Machine-learning estimates, not calculations

Tl(0001) on Na2O(110) (antifluorite structure) / ML-predicted r2SCAN+rVV10 (remark: this method failed a lab check: a work of adhesion's change between two substrates) / W_sep: 0.81 J/m^2
cubic PtSn2(110) covered by rhombohedral Ni3C(01-12) / ML-predicted r2SCAN+rVV10 / W_sep: 2.89 J/m^2
Fm-3m Ir(100) on P42/mnm Bi2MgO6(100) / ML-predicted r2SCAN+rVV10 (remark: this method failed a lab check: work of separation) / W_sep: 3.47 J/m^2
tetragonal TaO2(100) covered by cubic VN(100) / ML-predicted r2SCAN+rVV10 / W_sep: 1.8 J/m^2